# A fitted model's guesses (not simulated directly)

With ML-r2SCAN+rVV10 with HSE06 band edges, we obtain for rhombohedral RbHoSe2 (0001)/tetragonal CuInSe2 (110) (remark: 4f levels left out) a valence offset (film less substrate) of 0.90 eV.